Compound & Symmetry & Theory & Bulk resistivity at room temperature [μΩ-cm] \\
\hline
Ba6SrIr & C2/c & ML-DFT (PBEsol) & 83 \\